Surrogate-model predictions

surrogate r²SCAN predicts that interstitial copper (Cu_i) diffusion in monoclinic O2Zr (space group P21/c) (neutral) has a migration barrier of 1.87 eV.